Estimated by a model fitted to DFT

formula	system	theory	remark	+1/0 ionization level above the VBM [eV]
monoclinic HfO2	Ag_Hf-Zr_Hf pair	ML-predicted HSE06	shallow levels aren't counted	0.46